A fitted model's guesses for known or invented materials (not simulated directly):

S₄SiSr₂ (P2₁), temperature: 300; ML-DFT (r2SCAN); mean lattice thermal conductivity with one isotope of each element at 300 K by the Boltzmann equation in r2SCAN: 0.7 W/(m K)
Al₃LuO₆ (C2), temperature: 300; ML-DFT (r2SCAN); mean lattice thermal conductivity with one isotope of each element at 300 K by the Boltzmann equation in r2SCAN: 9 W/(m K)
AsDyO₆Sr₂ (P2₁/c), 300 K; ML-DFT (r2SCAN); isotopically pure lattice thermal conductivity: 3 W/(m K)
SrCr2Sb2O7 (R32), at 300 K; ML-DFT (r2SCAN); isotopically pure lattice thermal conductivity: 4 W/(m K)
GaAgO2 (R-3m); ML-DFT (r2SCAN); mean lattice thermal conductivity with one isotope of each element at 300 K by the Boltzmann equation in r2SCAN: 22 W/(m K)
Mg₅N₁₃Tc₃ (P6₃/m), 300 K; ML-DFT (r2SCAN); isotopically pure lattice thermal conductivity: 6 W/(m K)
Au₂In₂S₅Zn (Cm), 300 K; ML-DFT (r2SCAN); isotopically pure lattice thermal conductivity: 1.9 W/(m K)
MnZrCl6 (P-31c), at 300 K; ML-r2SCAN+U+rVV10; isotopically pure lattice thermal conductivity: 1.3 W/(m K)
InPTeZn (Pmn2₁), temperature: 300; ML-DFT (r2SCAN); mean lattice thermal conductivity with one isotope of each element at 300 K by the Boltzmann equation in r2SCAN: 15 W/(m K)
Bi₂OSe₂ (Cmc2₁), 300 K; ML-DFT (r2SCAN); isotopically pure lattice thermal conductivity: 1.0 W/(m K)
ordered MgGeAs₀.₅P₁.₅ (C2); ML-DFT (r2SCAN); mean lattice thermal conductivity with one isotope of each element at 300 K by the Boltzmann equation in r2SCAN: 18 W/(m K)
Sr3In2P4 (C2/c), at 300 K; ML-r2SCAN+rVV10; isotopically pure lattice thermal conductivity: 1.9 W/(m K)
FO₃RhSr₂ (P4/nmm), 300 K; ML-DFT (r2SCAN); isotopically pure lattice thermal conductivity: 2.9 W/(m K)
MgSeO4 (P2/c); ML-r2SCAN+rVV10; mean lattice thermal conductivity with one isotope of each element at 300 K by the Boltzmann equation in r2SCAN: 13 W/(m K)
Ga₃P₄ (P1), temperature: 300; ML-r2SCAN+rVV10; mean lattice thermal conductivity with one isotope of each element at 300 K by the Boltzmann equation in r2SCAN: 21 W/(m K)
Ca₄Ga₆O₁₂Se (I4̄3m), 300 K; ML-DFT (r2SCAN); isotopically pure lattice thermal conductivity: 2.6 W/(m K)